Estimates from a network trained on simulations for known or invented materials:

We ran ML-r2SCAN on the (131) surface plane of Y₃Ir₇Si₄ (yttrium iridium silicide) (C2/m) and found that its adsorption energy of H2O by r2SCAN is -0.98 eV.
We ran ML-r2SCAN on the (213̄0) surface plane of Ni₈In₄NbTe₈ (nickel indium niobium telluride) (P6₃/mmc) and found that its adsorption energy of H by r2SCAN is -0.56 eV.